* rhombohedral Zr₃Ni₂C₂ (space group R-3m): ML-r²SCAN shear modulus μ 84 GPa
* trirutile-type Al₂TeO₆, neutral Te vacancy defect (Vac_Te), Te-rich growth conditions: ML-r²SCAN formation energy E_f 11.77 eV
* orthorhombic Ba₂CdNpS₅ (space group Cmc2₁): ML-HSE06+D3 (remark: without LO-TO splitting) highest-frequency Γ mode without LO–TO splitting 342 1/cm
* trigonal Y₈Sc₇ (space group P-3m1): ML-r²SCAN compression modulus 45.3 GPa
* hexagonal ScCr₂B₆ (space group P6/mmm), (10-13)-oriented surface: ML-PBEsol electron work function 4.43 eV
* amorphous Ta52Ni43Zr5 oxide: ML-r2SCAN with HSE06's shift (remark: a learned potential made the glass; this method failed a lab check) estimated E_Tauc 4.56 eV
* triclinic YScTe₃O (space group P-1): ML-HSE06 estimated band gap 0.55 eV
* orthorhombic CsZrSnF₇ (space group Pmna): ML-r²SCAN conduction-band effective mass 4.8 m0
* monoclinic Ba₃NpPu₂O₉ (space group C2/m): ML-r²SCAN static dielectric constant ε_0 25.7
* CrP₂Te₇ bilayer: ML-r2SCAN+rVV10 (remark: this method failed a lab check) separation work 0.312 J m-2
* tetragonal La₂ZnSc (space group P4/mmm), (103)-oriented surface: ML-r²SCAN electron work function 3.06 eV
* Mg₀.₆₂₅Zn₀.₃₇₅S/GaP heterostructure grown on GaAs(001): ML-HSE06+SOC (remark: this method failed a lab check) valence band offset (Zn₀.₃₇₅Mg₀.₆₂₅S relative to GaP) -1.75 eV
* SrTh3As4 (space group Pm-3m), (100) surface: an ML model of the study of adsorption in HSE06+D4 (starting from r2SCAN's structures) N adsorption energy (HSE06+D4) -0.36 eV
* cubic BaW₄O₁₂ (space group Im-3m): ML-PBEsol shear modulus μ 140 GPa
* orthorhombic BaPd₆Ag₆ (space group Immm), (011)-oriented surface: ML-r²SCAN electron work function 3.91 eV
* GdAl3(BO3)4 (space group Pmmn): ML-r2SCAN+U and HSE06 static dielectric constant ε_0 10.0